# Neural-network predictions for real and hypothetical materials (not first-principles results)

At the ML-r2SCAN meta-GGA level, orthorhombic Ti3Sb2 (Pnma, No. 62) shows an estimated band-gap energy of 0.0 eV.
According to ML-r2SCAN meta-GGA, MgY2Au2Sn2Si4 (Immm) has an estimated band-gap energy of 0.0 eV.